# Neural-network predictions for materials that may not exist (not simulated directly)

Formula & Space group & Case & Theory & E$_{mig}$ [eV] \\
\hline
C$_{8}$H$_{12}$O$_{2}$ & C2/m & C diffusion via vacancies, ion charge: 3, path: the easiest & ML-r2SCAN on a learned potential's paths & 0.91 \\